Estimated by a model fitted to DFT

Formula	Functional	Work of separation [J m-2]
RuAl(110) [Pm-3m] on top of MgB2(10-11) [P6/mmm]	ML-predicted r²SCAN+rVV10	3.7
P63/mmc VP(10-10) on Pnnm NiSb2(101)	ML-predicted r²SCAN+rVV10	1.9